Machine-learning estimates, not calculations

At the ML-estimated HSE06 level, Be at an interstitial site immediately neighbouring the Se-on-O substitution in monoclinic HfO2 (space group P21/c) (remark: shallow levels aren't counted) shows a 0/-2 charge-state transition energy above the VBM of 5.42 eV. According to ML-HSE06, the Fe_Al substitutional defect adjacent to an extra O atom between lattice sites in α-Al2O3 (remark: shallow levels aren't counted) has a CBM-referenced depth of ε(-3/-4) of 0.08 eV. At the surrogate r2SCAN level, Al migration by the interstitial mechanism in ZrO2 (space group P42/nmc) (tetragonal, charge +3) shows a kinetic barrier to long-range diffusion of 2.23 eV. According to ML-estimated HSE06, the O_C-Sc_C pair in 4H-SiC (remark: shallow levels aren't counted) has a ε(+1/0) referenced to the valence band edge of 2.4 eV. According to surrogate HSE06, Mo on the Al sublattice next to a single Hf atom replacing Al in wurtzite AlN (remark: shallow levels aren't counted) has a -1/-2 charge-state transition energy above the VBM of 5.38 eV.